Estimated by a model fitted to DFT

surrogate r2SCAN+rVV10 run on NiAs(10-10) (P63/mmc)/AlF3(10-14) (R-3c) junction (remark: this method failed a lab check: work of separation) finished: work of interfacial separation = 0.2 J/m2
surrogate r2SCAN+rVV10 run on ScPt3(100) (Pm-3m)/B6O(0001) (R-3m) junction (remark: this method failed a lab check: work of separation) finished: work of interfacial separation = 3.9 J/m2
surrogate r2SCAN+rVV10 run on Pm-3m ZrRh3(100) on Fm-3m CaF2(110) (remark: this method failed a lab check: work of separation) finished: work of interfacial separation = 0.9 J/m2
surrogate r2SCAN+rVV10 run on Fm-3m Cs2PtCl6(110) on P-4m2 AlInAs2(112) [zincblende (110)] finished: work of interfacial separation = 0.3 J/m2
surrogate r2SCAN+rVV10 run on In(110) (I4/mmm)/LaNi2(100) (Fd-3m) junction finished: work of interfacial separation = 2.4 J/m2
surrogate r2SCAN+rVV10 run on Ge2ON2(010) (Cmc21)/Ar(110) (Fm-3m) junction finished: work of interfacial separation = 0.1 J/m2
surrogate r2SCAN+rVV10 run on Nb(110) (Im-3m)/ThS2(100) (Pnma) junction (remark: this method failed a lab check: work of separation) finished: work of interfacial separation = 2.3 J/m2
surrogate r2SCAN+rVV10 run on Pr2O2S(0001) (P-3m1)/ZrGeO4(001) (I41/a) junction finished: work of interfacial separation = 1.3 J/m2
surrogate r2SCAN+rVV10 run on Ti3SiC2(0001) (P63/mmc)/ZnSe(110) (F-43m) junction (remark: this method failed a lab check: work of separation) finished: work of interfacial separation = 2.7 J/m2
surrogate r2SCAN+rVV10 run on YSb(100) (Fm-3m)/SmRh(110) (Pm-3m) junction finished: work of interfacial separation = 1.5 J/m2
surrogate r2SCAN+rVV10 run on RbTbSe2(10-14) (R-3m)/BeO(11-20) (P63mc) junction finished: work of interfacial separation = 0.4 J/m2
surrogate r2SCAN+rVV10 run on Mo3Si(111) (Pm-3n)/Au(100) (Fm-3m) junction finished: work of interfacial separation = 3.4 J/m2
surrogate r2SCAN+rVV10 run on Na2Se(111) (Fm-3m)/LaOF(100) (P4/nmm) junction finished: work of interfacial separation = 0.8 J/m2
surrogate r2SCAN+rVV10 run on Ibam Ba2ZnAs2(010) on R-3m KLaTe2(10-14) finished: work of interfacial separation = 0.7 J/m2
surrogate r2SCAN+rVV10 run on KErS2(10-14) (R-3m)/Te2O5(001) (P21) junction finished: work of interfacial separation = 0.6 J/m2
surrogate r2SCAN+rVV10 run on P63/mmc Re(0001) on Pm-3n W(100) finished: work of interfacial separation = 6 J/m2
surrogate r2SCAN+rVV10 run on Fm-3m ThN(100) on Fm-3m Ni(100) finished: work of interfacial separation = 3.1 J/m2
surrogate r2SCAN+rVV10 run on CaPtF6(01-12) (R-3)/CsS(011) (Immm) junction finished: work of interfacial separation = 0.7 J/m2
surrogate r2SCAN+rVV10 run on P42/mnm GeO2(110) on Fm-3m SnTe(110) finished: work of interfacial separation = 0.7 J/m2
surrogate r2SCAN+rVV10 run on Pa-3 CuS2(110) on Cmcm Sr2Ta2O7(010) (remark: this method failed a lab check: work of separation) finished: work of interfacial separation = 0.4 J/m2
surrogate r2SCAN+rVV10 run on Pd7Se2(100) (P21/c)/TaB2(0001) (P6/mmm) junction finished: work of interfacial separation = 4.2 J/m2
surrogate r2SCAN+rVV10 run on Pd3Sn(111) (Pm-3m)/Ti2AlC(0001) (P63/mmc) junction finished: work of interfacial separation = 4.2 J/m2
surrogate r2SCAN+rVV10 run on Fm-3m ScS(100) on P-3m1 Ge2Sb2Te5(0001) (remark: this method failed a lab check: work of separation) finished: work of interfacial separation = 0.7 J/m2
surrogate r2SCAN+rVV10 run on Fm-3m Na2O(110) on Cmc21 Sr2Nb2O7(010) finished: work of interfacial separation = 1.3 J/m2
surrogate r2SCAN+rVV10 run on Cmcm Hf3AlN(001) on Fm-3m NdS(100) finished: work of interfacial separation = 1.6 J/m2
surrogate r2SCAN+rVV10 run on Sc3InN(100) (Pm-3m)/YbIn(110) (Pm-3m) junction finished: work of interfacial separation = 1.9 J/m2
surrogate r2SCAN+rVV10 run on Sb(0001) (R-3m)/Cu2GeTe3(121) (Imm2) junction finished: work of interfacial separation = 0.4 J/m2
surrogate r2SCAN+rVV10 run on Ba3In2O6(001) (I4/mmm)/TiS3(001) (P21/m) junction finished: work of interfacial separation = 0.4 J/m2
surrogate r2SCAN+rVV10 run on LaMg3(111) (Fm-3m)/SrF2(111) (Fm-3m) junction (remark: this method failed a lab check: work of separation) finished: work of interfacial separation = 0.5 J/m2
surrogate r2SCAN+rVV10 run on F-43m CuBr(110) on P4/nmm PrOCl(001) finished: work of interfacial separation = 0.2 J/m2
surrogate r2SCAN+rVV10 run on Pbam Ti9Se2(100) on Pnma TlF3(101) (remark: this method failed a lab check: work of separation) finished: work of interfacial separation = 7.5 J/m2
surrogate r2SCAN+rVV10 run on andalusite-structured Al2SiO5(001)/CuPd(110) interface (remark: this method failed a lab check: a work of adhesion's change between two substrates) finished: work of separation (WoS) = 0.9 J/m2